Machine-learning estimates, not calculations

Crystal; Method; Remark; Work of separation [J/m²]
copper(111) on ErMg(111); surrogate r2SCAN+rVV10; -; 2.74
NbIr(101) on titanium diantimonide (112); surrogate r2SCAN+rVV10; -; 2.91
RbHoSe2(0001) on gallium arsenide (110); surrogate r2SCAN+rVV10; -; 0.19
hafnium(10-11) on Ba2ZrO4(001); surrogate r2SCAN+rVV10; this method failed a lab check: work of separation; 1.67
zirconium carbide (100) on barium orthoplumbate (001); surrogate r2SCAN+rVV10; this method failed a lab check: work of separation; 1.36
Cu3Al(100) on LaZn5(10-10); surrogate r2SCAN+rVV10; -; 2.4
Ir2Si(010) on monoclinic bismuth vanadate (010); surrogate r2SCAN+rVV10; this method failed a lab check: work of separation; 1.21
hafnium ditelluride (0001) on TiRu(111); surrogate r2SCAN+rVV10; -; 1.66
FeNi(100) on strontium oxide (100); surrogate r2SCAN+rVV10; this method failed a lab check: work of separation; 1.58
barium fluoride (110) on silicon carbide (110) (F-43m); surrogate r2SCAN+rVV10; -; 1.32
Pt3Ge(101) on AlInN2(010) [wurtzite (10-10)]; surrogate r2SCAN+rVV10; this method failed a lab check: work of separation; 2.48
rhenium(0001) on barium molybdate (101); surrogate r2SCAN+rVV10; this method failed a lab check: work of separation; 0.81
I4/mcm Zr2Si(101) on I41/amd HfSiO4(101); surrogate r2SCAN+rVV10; this method failed a lab check: work of separation; 2.4
zirconium trisulfide (001) on magnesium tungstate (110); surrogate r2SCAN+rVV10; -; 0.33
osmium(10-10) on Pd3S(111); surrogate r2SCAN+rVV10; -; 4.06
hafnium(0001) on tetragonal zirconia-structured zirconia(001); surrogate r2SCAN+rVV10; this method failed a lab check: a work of adhesion's change between two substrates; 2.6